# Machine-learning estimates for materials that may not exist (not calculations)

Task: estimate the ML-r2SCAN+rVV10 result for P–Mg–Al–O glass (24.5 at.% P, 5.6 at.% Mg, 1.3 at.% Al and 68.7 at.% O) (remark: a learned potential made the glass).
Answer: ρ 2.54 g/cm³

Q: What does ML-r2SCAN+rVV10 give for BaTe glass (atomic ratio Ba:Te = 13:87) (remark: a learned potential made the glass)?
A: The ρ is 5.68 g/cm³.

Q: What does ML-r2SCAN+rVV10 give for amorphous Ti56Si44 oxide (remark: a learned potential made the glass)?
A: The ρ is 2.99 g/cm³.

Task: estimate the ML-r2SCAN+rVV10 result for Si–Ca–O–N glass (39.3 at.% Si, 2.5 at.% Ca, 12.2 at.% O and 46 at.% N) (remark: a learned potential made the glass).
Answer: ρ 2.93 g/cm³

Q: What does ML-r2SCAN+rVV10 give for Sr–O–N glass (52.5 at.% Sr, 37.5 at.% O and 10 at.% N) (remark: a learned potential made the glass)?
A: The ρ is 4.20 g/cm³.

Q: What does ML-r2SCAN+rVV10 give for amorphous Ge12Sb16Te55Se17 (remark: a learned potential made the glass)?
A: The ρ is 5.43 g/cm³.

Task: estimate the ML-DFT (r2SCAN) result for FeCrCoB glass (atomic ratio Fe:Cr:Co:B = 79:7:5:9) (remark: a learned potential made the glass).
Answer: ρ 7.50 g/cm³

Q: What does ML-r2SCAN+rVV10 give for SrGeTeS glass (atomic ratio Sr:Ge:Te:S = 25:37:29:9) (remark: a learned potential made the glass)?
A: The ρ is 4.91 g/cm³.

Q: What does ML-DFT (r2SCAN) give for FeCoAg glass (atomic ratio Fe:Co:Ag = 73:18:9) (remark: a learned potential made the glass)?
A: The ρ is 8.07 g/cm³.

Task: estimate the ML-r2SCAN+rVV10 result for amorphous Ge27As17Te38Se18 (remark: a learned potential made the glass).
Answer: ρ 5.02 g/cm³

Task: estimate the ML-r2SCAN+rVV10 result for GeSeS glass (atomic ratio Ge:Se:S = 5:68:27) (remark: a learned potential made the glass).
Answer: ρ 3.62 g/cm³

Q: What does ML-r2SCAN+rVV10 give for Si–B–Al–O–N glass (19.7 at.% Si, 9.5 at.% B, 8.7 at.% Al, 52.8 at.% O and 9.3 at.% N) (remark: a learned potential made the glass)?
A: The ρ is 2.36 g/cm³.

Task: estimate the ML-r2SCAN+rVV10 result for Si–Zr–O–N glass (23.1 at.% Si, 18.9 at.% Zr, 6.4 at.% O and 51.7 at.% N) (remark: a learned potential made the glass).
Answer: ρ 4.33 g/cm³

Q: What does ML-r2SCAN+rVV10 give for GaAsSe glass (atomic ratio Ga:As:Se = 15:15:70) (remark: a learned potential made the glass)?
A: The ρ is 4.47 g/cm³.

Task: estimate the ML-r2SCAN+rVV10 result for AsTeSe glass (atomic ratio As:Te:Se = 9:12:79) (remark: a learned potential made the glass).
Answer: ρ 4.48 g/cm³

Task: estimate the ML-r2SCAN+rVV10 result for MgSe glass (atomic ratio Mg:Se = 9:91) (remark: a learned potential made the glass).
Answer: ρ 4.15 g/cm³

Q: What does ML-r2SCAN+rVV10 give for amorphous Ta79Te21 oxide (remark: a learned potential made the glass)?
A: The ρ is 7.06 g/cm³.

Task: estimate the ML-r2SCAN+rVV10 result for Si–Ge–Te–O glass (22 at.% Si, 9.3 at.% Ge, 2 at.% Te and 66.7 at.% O) (remark: a learned potential made the glass).
Answer: ρ 2.83 g/cm³

Task: estimate the ML-r2SCAN+rVV10 result for Al–La–O glass (22.8 at.% Al, 17.2 at.% La and 60 at.% O) (remark: a learned potential made the glass).
Answer: ρ 4.74 g/cm³

Task: estimate the ML-r2SCAN+rVV10 result for Zr–Ga–La–O glass (21.4 at.% Zr, 8.6 at.% Ga, 5.7 at.% La and 64.3 at.% O) (remark: a learned potential made the glass).
Answer: ρ 5.55 g/cm³

Task: estimate the ML-r2SCAN+rVV10 result for Al–Mg–O–N glass (29.8 at.% Al, 19 at.% Mg, 26.1 at.% O and 25.1 at.% N) (remark: a learned potential made the glass).
Answer: ρ 2.94 g/cm³

Q: What does ML-r2SCAN+rVV10 give for amorphous La73Si27 oxide (remark: a learned potential made the glass)?
A: The ρ is 5.52 g/cm³.

Task: estimate the ML-r2SCAN+rVV10 result for Hf–Zr–Nb–O glass (20.8 at.% Hf, 7.2 at.% Zr, 4.6 at.% Nb and 67.4 at.% O) (remark: a learned potential made the glass).
Answer: ρ 7.91 g/cm³

Task: estimate the ML-r2SCAN+rVV10 result for In–Hf–Ga–O glass (28 at.% In, 8.1 at.% Hf, 2.3 at.% Ga and 61.6 at.% O) (remark: a learned potential made the glass).
Answer: ρ 7.38 g/cm³

Task: estimate the ML-r2SCAN+rVV10 result for amorphous Si64Zr36 oxide (remark: a learned potential made the glass).
Answer: ρ 3.25 g/cm³

Task: estimate the ML-r2SCAN+rVV10 result for LiSiAsSe glass (atomic ratio Li:Si:As:Se = 9:6:8:77) (remark: a learned potential made the glass).
Answer: ρ 4.14 g/cm³

Task: estimate the ML-r2SCAN+rVV10 result for B–Al–Ge–Na–O glass (23 at.% B, 11.1 at.% Al, 4.4 at.% Ge, 1.2 at.% Na and 60.4 at.% O) (remark: a learned potential made the glass).
Answer: ρ 2.43 g/cm³

Q: What does ML-r2SCAN+rVV10 give for amorphous Hf48Si37Sr15 oxynitride with 50% N (remark: a learned potential made the glass)?
A: The ρ is 6.58 g/cm³.

Task: estimate the ML-r2SCAN+rVV10 result for amorphous Mg59Ta21Zr20 oxide (remark: a learned potential made the glass).
Answer: ρ 5.26 g/cm³

Q: What does ML-r2SCAN+rVV10 give for Si–Na–O glass (26 at.% Si, 14.6 at.% Na and 59.3 at.% O) (remark: a learned potential made the glass)?
A: The ρ is 2.34 g/cm³.

Task: estimate the ML-DFT (r2SCAN) result for ZrHfNbTa glass (atomic ratio Zr:Hf:Nb:Ta = 74:13:8:5) (remark: a learned potential made the glass).
Answer: ρ 7.93 g/cm³

Task: estimate the ML-r2SCAN+rVV10 result for B–Y–Ca–O glass (20.8 at.% B, 15.9 at.% Y, 4.1 at.% Ca and 59.2 at.% O) (remark: a learned potential made the glass).
Answer: ρ 3.75 g/cm³